Estimated by a model fitted to DFT

With surrogate HSE06, we obtain for a complex of O at a N site and a K interstitial in h-BN in P63/mmc a defect-pair binding energy for O_N(0) + K_i(-1) → O_N–K_i(-1) of 2 eV.